Estimates from a network trained on simulations (not first-principles results):

Formula & Space group & System & Theory & Remark & Result \\
\hline
P4mm PbTiO3(100) on F-43m InSb(110) & - & - & ML-r2SCAN+rVV10 & this method failed a lab check & W$_{sep}$ 0.48 J/m2 \\
P6$_{4}$22 TaSi$_{2}$ (10$\bar{1}$1)/I4/mmm K$_{2}$MgH$_{4}$ (001) stack & - & - & ML-r2SCAN+rVV10 with HSE06 band edges & this method failed a lab check & n-type Schottky barrier height 1.83 eV \\
amorphous Fe76Ge12Ti6Si6 & - & - & ML-r2SCAN & a learned potential made the glass & density 7.30 g cm⁻³ \\
trigonal InPb$_{2}$AlTe$_{4}$ & P3m1 & - & ML-HSE06 & - & estimated energy band gap 0.82 eV \\
Ni$_{3}$Ge–6H-SiC (0001) interface & - & - & ML-r2SCAN with HSE06 band edges & this method failed a lab check & n-type Schottky barrier height 1.20 eV \\
amorphous Sn48Mo19Al17Zr16 oxide & - & - & ML-r2SCAN+rVV10 & a learned potential made the glass & modulus of elasticity in tension 114 GPa \\
monoclinic RbLiMgO$_{2}$ & C2 & - & ML-r2SCAN & - & shear elastic modulus 31.2 GPa \\
Nb5Si3 & P63/mcm & Nb migration by the vacancy mechanism, path: the easiest & ML-r2SCAN on a learned potential's paths & - & migration energy 1.75 eV \\
ZnSb/a-HfSiO$_{4}$ & - & - & ML-r2SCAN & a learned potential made the glass & work of separation with slabs frozen at the interface geometry 0.36 J/m2 \\
Hf4NbGe3 & I4/mcm & (111) surface & ML-r2SCAN & - & work function Φ 3.96 eV \\
orthorhombic ScSBr & Pmmn & - & ML-r2SCAN+rVV10 & - & electron band mass 1.45 m0 \\
rhombohedral LiPb$_{3}$RuO$_{6}$ & R$\bar{3}$c & neutral missing Pb atom, Pb-rich growth conditions & ML-r2SCAN & - & energy of formation 2.47 eV \\
Ge4BC4P & R3m & (11-20) surface & ML-r2SCAN & - & γ$_{surf}$ 2.34 J/m2 \\
Mg14ScAl3In4Ga8 & Pmm2 & - & ML-r2SCAN & - & plasma frequency 5.69 eV \\
Sn in Au at 750 K & - & - & ML-r2SCAN & - & free energy change per solute atom on segregation from the bulk to grain boundaries -0.32 eV \\
Nb$_{3}$Ir–SiGe (001) interface & - & - & ML-r2SCAN & - & specific interfacial energy 0.60 J/m2 \\
a-W$_{29.6}$B$_{4.4}$O$_{7.3}$N$_{58.7}$ & - & - & ML-r2SCAN & a learned potential made the glass & low-frequency dielectric constant 18.7 \\
Fm$\bar{3}$m VH$_{2}$ (111)/P$\bar{3}$m1 PtSe$_{2}$ (0001) & - & - & ML-r2SCAN+rVV10 & this method failed a lab check & W$_{sep}$ 0.69 J/m2 \\
Sr$_{3}$Co/a-Al$_{2}$O$_{3}$ & - & - & ML-r2SCAN & a learned potential made the glass; this method failed a lab check & effective work function (EWF) 3.25 eV \\
Rb3LiBr4 & R32 & - & ML-r2SCAN+rVV10 & - & electron band mass 0.41 m0 \\
orthorhombic MnCu$_{4}$Al & Cmmm & (021) surface & ML-r2SCAN & - & work function Φ 4.22 eV \\
CaY/a-HfO$_{2}$, interfacial oxygen 2 nm⁻² & - & - & ML-r2SCAN & a learned potential made the glass; this method failed a lab check & effective work function (EWF) 3.28 eV \\
Be(0001) on SnO2(110) (rutile structure) & - & - & ML-r2SCAN+rVV10 with HSE06 band edges & - & n-type Schottky barrier height -0.41 eV \\
β-AlGaO3/β-In0.25Ga1.75O3 on β-Al2O3(010) & - & - & an ML model of a dielectric-dependent hybrid+SOC & this method failed a lab check & VBO (β-AlGaO$_{3}$ relative to β-In$_{0.25}$Ga$_{1.75}$O$_{3}$) -0.04 eV \\